Machine-learning estimates, not calculations

We ran ML-predicted r2SCAN+rVV10 on B(01-12) grown on rhombohedral InSe(0001) and found that its work of separation is 1.8 J/m².
When ScRh3(110) grown on WO3(001) is calculated with ML-predicted r2SCAN+rVV10 (remark: this method failed a lab check: work of separation), the work of separation is 1.6 J/m².
We ran ML-predicted r2SCAN+rVV10 on Im-3m Ta(100) on I4/mcm CoSn2(110) and found that its work of separation is 3.8 J/m².
When HfB2(11-20) grown on CaTi2O4(001) is calculated with ML-predicted r2SCAN+rVV10, the work of separation is 2.4 J/m².
When TiAl(101) grown on K3As(0001) is calculated with ML-predicted r2SCAN+rVV10 (remark: this method failed a lab check: work of separation), the work of separation is 0.8 J/m².
When Pm-3n Nb3Sn(110) on P63/mmc Ru2B3(10-10) is calculated with ML-predicted r2SCAN+rVV10, the work of separation is 5.3 J/m².
When TiPtGe(100) grown on BaHCl(101) is calculated with ML-predicted r2SCAN+rVV10, the work of separation is 1.4 J/m².
When P41212 Ti5Si4(100) on Fm-3m Li2S(111) is calculated with ML-predicted r2SCAN+rVV10 (remark: this method failed a lab check: work of separation), the work of separation is 1.1 J/m².
We ran ML-predicted r2SCAN+rVV10 on LaZn(110) grown on HfMo2(111) and found that its work of separation is 3.5 J/m².
We ran ML-predicted r2SCAN+rVV10 on body-centered cubic W(110) grown on HgIn(01-12) and found that its work of separation is 2.7 J/m².
When DyH2(111) grown on AgInSe2(101) is calculated with ML-predicted r2SCAN+rVV10 (remark: this method failed a lab check: work of separation), the work of separation is 1.4 J/m².
When ScRh3(100) grown on Li(100) is calculated with ML-predicted r2SCAN+rVV10, the work of separation is 3 J/m².
When Fd-3m YNi2(110) on I-42d AgAlTe2(110) is calculated with ML-predicted r2SCAN+rVV10 (remark: this method failed a lab check: work of separation), the work of separation is 2.2 J/m².
We ran ML-predicted r2SCAN+rVV10 on tetragonal MoO2(100) grown on SnS(100) (remark: this method failed a lab check: work of separation) and found that its work of separation is 0.4 J/m².
We ran ML-predicted r2SCAN+rVV10 on LaScO3(111) grown on ZnV2O6(201) and found that its work of separation is 1.9 J/m².
When Cmc21 Si2N2O(100) on R-3m Sr3P2O8(01-12) is calculated with ML-predicted r2SCAN+rVV10, the work of separation is 2.2 J/m².
When Ti(0001) grown on Nb3Au(111) is calculated with ML-predicted r2SCAN+rVV10, the work of separation is 4.2 J/m².
When Zr(0001) grown on Fe(110) is calculated with ML-predicted r2SCAN+rVV10, the work of separation is 4.4 J/m².
We ran ML-predicted r2SCAN+rVV10 on MnTiO3(0001) grown on ZnSiO3(100) and found that its work of separation is 2 J/m².
When MoN(10-10) grown on Cu3TaSe4(100) is calculated with ML-predicted r2SCAN+rVV10 (remark: this method failed a lab check: work of separation), the work of separation is 1 J/m².
When TiB(001) grown on InP(110) is calculated with ML-predicted r2SCAN+rVV10 (remark: this method failed a lab check: work of separation), the work of separation is 2.3 J/m².
When MgCu2(111) grown on V(110) is calculated with ML-predicted r2SCAN+rVV10, the work of separation is 4 J/m².
When CoSi(110) grown on PtSn(10-11) is calculated with ML-predicted r2SCAN+rVV10, the work of separation is 2.6 J/m².
We ran ML-predicted r2SCAN+rVV10 on TaSe3(001) grown on Y4C5(010) and found that its work of separation is 2 J/m².
When Cmcm Hf3AlN(001) on R3m MoS2(0001) is calculated with ML-predicted r2SCAN+rVV10 (remark: this method failed a lab check: work of separation), the work of separation is 1.7 J/m².
We ran ML-predicted r2SCAN+rVV10 on a film of Cr(110) on Si-terminated caesium chloride-type RuSi(111) (remark: this method has passed no lab check, and failed one on pairs that react) and found that its work of separation is 3.8 J/m².
We ran ML-predicted r2SCAN+rVV10 on WS2(0001) grown on ScN(100) and found that its work of separation is 0.5 J/m².
We ran ML-predicted r2SCAN+rVV10 on Pnma SrNbO3(101) on Pm-3m TaIr3(110) and found that its work of separation is 3.2 J/m².
When NbSb2(10-1) grown on Ru7B3(0001) is calculated with ML-predicted r2SCAN+rVV10, the work of separation is 2.8 J/m².
When Nb2GaC(0001) grown on NbAs2(10-1) is calculated with ML-predicted r2SCAN+rVV10, the work of separation is 3.3 J/m².
When Fe3Al(100) grown on wurtzite CuI(10-10) is calculated with ML-predicted r2SCAN+rVV10 (remark: this method failed a lab check: work of separation), the work of separation is 1.9 J/m².
When Im-3m Na(110) on P63/mmc Zr2InN(0001) is calculated with ML-predicted r2SCAN+rVV10, the work of separation is 1.2 J/m².